Task: estimate the ML-r2SCAN result for Sm₂O₂(SiN₂) [P3̄m1].
Answer: volumetric mass density 6.90 g/cm3

Q: What does ML-r2SCAN give for Sr4(SiN2)N2 [Pnma]?
A: The lattice vibrational free energy at 200 K is 40.6 meV atom⁻¹.